# Learned estimates of DFT results for possibly hypothetical materials (not first-principles results)

[ML-DFT-r2SCAN] strontium metaphosphate [No. 162], neutral oxygen vacancy defect, O-rich: formation energy = 5.12 eV
[ML-DFT-r2SCAN] Sn2Mo [No. 140], neutral molybdenum vacancy defect, Mo-rich: formation energy = 0.85 eV
[ML-DFT-r2SCAN] WSc2Te5 [No. 2], neutral tungsten vacancy defect, W-rich: formation energy = 1.23 eV
[ML-r2SCANh] ScY2Sm3S9 [No. 62], neutral sulfur vacancy defect, S-rich: formation energy = 3.63 eV
[ML-DFT-r2SCAN] Rh6Ru4Fe3TiTa3 [No. 62], neutral ruthenium vacancy defect, Ru-rich: formation energy = 1.77 eV
[ML-r2SCAN+rVV10] Hg3Fe2Sr21Te26 [No. 3], neutral iron vacancy defect, Fe-rich: formation energy = 0.35 eV
[ML-DFT-r2SCAN] Ru3MnCu3CaO12 [No. 148], neutral oxygen vacancy defect, O-rich: formation energy = 3.26 eV
[ML-DFT-r2SCAN] Ti6Ra4Sb2N3 [No. 164], neutral nitrogen vacancy defect, N-rich: formation energy = 4.38 eV
[ML-DFT-r2SCAN] Zr3KN4 [No. 221], neutral nitrogen vacancy defect, N-rich: formation energy = 3.03 eV
[ML-r2SCAN+rVV10] Nb3S4 [No. 12], neutral sulfur vacancy defect, S-rich: formation energy = 3.75 eV
[ML-DFT-r2SCAN] Pt5Sr8 [No. 166], neutral strontium vacancy defect, Sr-rich: formation energy = 1.73 eV
[ML-r2SCAN+U] K3CeP2O8 [No. 81], neutral oxygen vacancy defect, O-rich: formation energy = 5.02 eV